Values estimated by a neural network for real and hypothetical materials

ML-r2SCAN+D3 predicts that a-Ge40Te31S21Sb8 (remark: a learned potential made the glass) has an estimated E_g (without band tails) of 1.16 eV.

ML-r2SCAN meta-GGA gives a-Si0.86Sc0.14O0.96N0.64 (remark: a learned potential made the glass) an estimated bandgap with tail states of 3.11 eV.